formula	symmetry	functional	remark	predicted band gap [eV]
tetragonal Ag2CuAsS4	#82	ML-HSE06	-	1.31
tetragonal La4Sb3As27F6	#82	ML-HSE06	-	0.98
Zn3Si3Ag6Te8S4	P-1	ML-DD-RSH-CAM with spin-orbit coupling	-	1.73
monoclinic Ba2PdH4	#11	ML-DD-RSH-CAM with spin-orbit coupling	-	2.23
tetragonal Sn2SiO4	#135	ML-HSE06	-	2.34
C10H18P2Pb	C2/c	ML-HSE06	-	2.96
trigonal CsRb3Au6S5	#157	ML-HSE06	-	3.17
trigonal SbErS	#156	ML-HSE06	4f levels left out	0.00